Estimates for ideal, clean interfaces

Pm-3m RbAu(110) on P-3m1 Ba3MgNb2O9(10-12) was studied in ML-predicted r2SCAN+rVV10, where its work of separation (WoS) equals 0.78 J/m^2. the Ta$_2$B(211)/WP$_2$(010) interface was studied in ML-predicted r2SCAN+rVV10, where its work of separation (WoS) equals 3.06 J/m^2. the NbB$_2$(0001)/Fe(111) interface was studied in ML-predicted r2SCAN+rVV10, where its work of separation (WoS) equals 4.86 J/m^2. Within ML-predicted r2SCAN+rVV10, Ti-terminated Ti$_3$SiC$_2$(0001) with a W(110) overlayer (remark: this method has passed no lab check, and failed one on pairs that react) is found to have an interfacial cleavage energy of 5.16 J/m^2. Within ML-predicted r2SCAN+rVV10, the Gd$_3$BiO$_3$(100)/Ba$_2$Bi$_2$O$_5$(100) interface is found to have a work of separation (WoS) of 1.12 J/m^2. Within ML-predicted r2SCAN+rVV10, the TbAs(100)/Ir(111) interface is found to have a work of separation (WoS) of 2.92 J/m^2. Within ML-predicted r2SCAN+rVV10, the Zn(0001)/InSb(111)A interface (remark: this method failed a lab check: work of separation) is found to have a work of separation (WoS) of 0.7 J/m^2. the Li$_2$AgSb(110)/Ga$_2$AsP(100) [zincblende (110)] interface was studied in ML-predicted r2SCAN+rVV10, where its work of separation (WoS) equals 0.86 J/m^2. Within ML-predicted r2SCAN+rVV10, the SiTe$_2$(0001)/Si$_3$Ge(210) [diamond structure (310)] interface (remark: this method failed a lab check: work of separation) is found to have a work of separation (WoS) of 1.2 J/m^2. Within ML-predicted r2SCAN+rVV10, the TiAl$_3$(001)/MgGeAs$_2$(001) interface (remark: this method failed a lab check: work of separation) is found to have a work of separation (WoS) of 2.28 J/m^2. the PrPt$_2$(100)/LiH(100) interface was studied in ML-predicted r2SCAN+rVV10 (remark: this method failed a lab check: work of separation), where its work of separation (WoS) equals 1.44 J/m^2. Within ML-predicted r2SCAN+rVV10, the CoSi(110)/InP(100) interface (remark: this method failed a lab check: work of separation) is found to have a work of separation (WoS) of 1.92 J/m^2. the IrSi(101)/LaBi(100) interface was studied in ML-predicted r2SCAN+rVV10, where its work of separation (WoS) equals 1.71 J/m^2. Within ML-predicted r2SCAN+rVV10, the Al(111)/TaO$_2$(110) interface is found to have a work of separation (WoS) of 1.55 J/m^2. the HfW$_2$(100)/KBr(100) interface was studied in ML-predicted r2SCAN+rVV10 (remark: this method failed a lab check: work of separation), where its work of separation (WoS) equals 0.71 J/m^2. the CaCl$_2$(010)/Cu$_2$ZnSiTe$_4$(110) interface was studied in ML-predicted r2SCAN+rVV10, where its work of separation (WoS) equals 0.44 J/m^2. Within ML-predicted r2SCAN+rVV10, Pm-3m CsPbCl3(100) on Pnma CaTiO3(010) is found to have a work of separation (WoS) of 0.94 J/m^2. the SrCaGe(001)/Sr$_2$Ge(001) interface was studied in ML-predicted r2SCAN+rVV10, where its work of separation (WoS) equals 1.39 J/m^2. the Ru(0001)/Pt$_3$Si(10$\bar{1}$) interface was studied in ML-predicted r2SCAN+rVV10, where its work of separation (WoS) equals 3.92 J/m^2. Within ML-predicted r2SCAN+rVV10, the TiO(20$\bar{1}$)/fcc Co(111) interface is found to have a work of separation (WoS) of 3.49 J/m^2. Within ML-predicted r2SCAN+rVV10, the V$_2$AlC(0001)/LiPb(10$\bar{1}$1) interface is found to have a work of separation (WoS) of 2.76 J/m^2. the BeSe(110)/Dy$_2$O$_3$(110) interface was studied in ML-predicted r2SCAN+rVV10, where its work of separation (WoS) equals 1.8 J/m^2. CaTiO$_3$(100) with an Ag(001) overlayer was studied in ML-predicted r2SCAN+rVV10 (remark: this method failed a lab check: a work of adhesion's change between two substrates), where its interfacial cleavage energy equals 0.72 J/m^2. the RbLuO$_2$(0001)/SiSe$_2$(100) interface was studied in ML-predicted r2SCAN+rVV10, where its work of separation (WoS) equals 0.18 J/m^2.